None of the values below was calculated or measured; each is a machine-learned estimate of what the named method would yield. Some random noise has been added.

Method: surrogate HSE06; property: E_bind (neutral pair from neutral constituents, isolated defects minus complex); structure: a complex of Mo at an interstitial site and Nb at an interstitial site (Mo_i–Nb_i) in monoclinic hafnia; value: 0.9 eV.
The surrogate HSE06 data give the pair binding energy (> 0 is attractive) for neutral pair from neutral constituents for Zr on Cu's site next to interstitial Pt in Cu2O (Pn-3m) as 2.87 eV.
For a system consisting of the Mo(110)/NbC(001) interface after the addition of 5.0e14 C atoms per square centimetre (remark: this method has passed no lab check, and failed one on pairs that react), the surrogate r2SCAN+rVV10 impurity-modified work of separation is 3.23 J/m2.
In the surrogate HSE06 description of the Mn-vacancy pair (Mn_i–V_Ga) in CuAu-type InGaAs2 (ordered mixed crystal), the Eb for neutral defects (isolated defects minus complex) is 3.8 eV.
Property: binding energy (positive if they attract) (between neutral defects); system: the W-Ru pair (W_{Si}–Ru_{i}) in zircon-type hafnium silicate; surrogate HSE06 value: 5.0 eV.
If surrogate HSE06 is used for the P_O-Ge_Y complex in cubic Y2O3 (Ia-3), the resulting binding energy Eb (neutral defects, > 0 is attractive) is about 4.9 eV.
Surrogate r2SCAN | one Ru atom in an interstitial position in the interfacial region of amorphous Sn$_{0.6}$Zn$_{0.4}$O$_{1.6}$/Si(100) (remark: an idealized interface; a learned potential made the glass) | interfacial segregation energy | -0.1 eV
If you need the association energy (positive = bound) for neutral pair from neutral constituents for the F interstitial paired with the S interstitial (F_i–S_i) in zinc-blende GeSi (F-43m, #216, ordered alloy phase), surrogate HSE06 gives 1.0 eV.
As for Si-site Zn paired with Cu in an interstitial position in zinc-blende Si0.5Ge0.5 (alloy with ordered site occupancy), the binding energy of the complex (neutral pair from neutral constituents, energy cost of separating the pair) with surrogate HSE06 comes out at about 1.57 eV.
Q: What is the surrogate HSE06 association energy (neutral defects, energy cost of separating the pair) for Si-site vanadium next to a C interstitial in zinc blende Si0.5Ge0.5 (alloy in an ordered configuration)? A: 2.57 eV.
For the Si–F complex (Si_N–F_i) in hexagonal boron nitride, the binding energy E_b (neutral pair from neutral constituents, positive means attraction) at the surrogate HSE06 level of theory is 1.97 eV.
Based on surrogate r2SCAN, the dopant segregation energy for the O_i defect at the plane of contact between EuSi$_2$ and Si(110) (remark: an idealized interface) is estimated at -2.3 eV.
The short answer is that the surrogate HSE06 pairing energy (positive if bound) for neutral defects for a Co–Ni defect pair (Co_i–Ni_Si) in Si is about 1.9 eV.
